Properties predicted by machine learning for materials that may not exist

We ran ML-r2SCAN+rVV10 on LaYSe3 (Pnma) and found that its elastic constant (C33) is 113 GPa.